Learned estimates of DFT results for real and hypothetical materials (not simulated directly).

Task: estimate the ML-HSE06 hybrid DFT result for BeWO4 (beryllium tungstate) (space group I-4).
Answer: predicted least direct gap 6.58 eV